Rough figures, taken from calculations and perturbed at random.

If approximate r²SCAN is used for interstitial potassium (K_i) diffusion in hexagonal La2O3 (P-3m1, q = +1), the resulting upper bound on the 3D migration barrier is 2.86 eV.
For C migration by the interstitial mechanism in Al2O3 (C2/m, θ-phase, charge -2), the upper bound on the 3D migration barrier at the approximate r²SCAN level of theory is about 3.32 eV.
Within approximate r²SCAN, the upper bound on the 3D migration barrier for interstitial fluorine (F_i) diffusion in tetragonal SnO (P4/nmm, q = -1) comes to about 1.21 eV.
When interstitial gallium (Ga_i) diffusion in rhombohedral YOF (R-3m, q = +1) is treated with approximate r²SCAN, the upper bound on the 3D migration barrier is about 2.5 eV.
Going by approximate r²SCAN, the upper bound on the 3D migration barrier for interstitial hydrogen (H_i) diffusion in monoclinic ZrO2 (P2_1/c, q = -1) should be 2.17 eV.
For interstitial phosphorus (P_i) diffusion in polar orthorhombic HfO2 (Pca2_1, q = -1), the approximate r²SCAN upper bound to the energy barrier for 2D migration in the (0 1 0) plane is 1.74 eV.
Density functional theory with approximate r²SCAN puts the upper bound on the 3D migration barrier for interstitial molybdenum (Mo_i) diffusion in zircon-type ZrSiO4 (I4_1/amd, q = +6) at 3.33 eV.
